Surrogate-model predictions

{"compound": "P4/mmm TiAl(001) on Cmcm DyCl3(021)", "method": "surrogate r²SCAN+rVV10", "remark": "this method failed a lab check: work of separation", "work of separation W_sep [J/m^2]": 1.38}
{"compound": "CeO2(110)/Ba4Sb2O(101) interface", "method": "surrogate r²SCAN+rVV10", "work of separation W_sep [J/m^2]": 0.98}
{"compound": "TbAs(100)/BaMg2Sb2(0001) interface", "method": "surrogate r²SCAN+rVV10", "remark": "this method failed a lab check: work of separation", "work of separation W_sep [J/m^2]": 0.84}
{"compound": "VTc(100)/Ag3PS4(100) interface", "method": "surrogate r²SCAN+rVV10", "remark": "this method failed a lab check: work of separation", "work of separation W_sep [J/m^2]": 3.45}